Formula	Space group	Method	Electron effective mass m* [m₀]
BaCl2O8	P-3m1	ML-r2SCAN+rVV10	0.6
Sc2BiMoO4F7	C2/m	ML-r²SCAN	3
ordered CsSr0.5Ca0.5I3	Fm-3m	ML-r2SCAN+rVV10	0.6
Li3Pt3Cl5F10	P21	ML-r²SCAN	5
Cs4B9S9	P-1	ML-r2SCAN+rVV10	2.0
NaInCl4	P21/c	ML-r2SCAN+rVV10	0.6
K3NbO4	I-43m	ML-r²SCAN	1.2
K2LiRh3F12	R-3m	ML-r²SCAN	7
fluorcaphite (SrCa4(PO4)3F)	-	ML-r²SCAN	0.6
Sr2ZnSnS5	Cmc21	ML-r²SCAN	0.3
SrCa3HfO7	P4/nmm	ML-r²SCAN	1.0
Cs4SnS4	P42/nmc	ML-r2SCAN+rVV10	0.5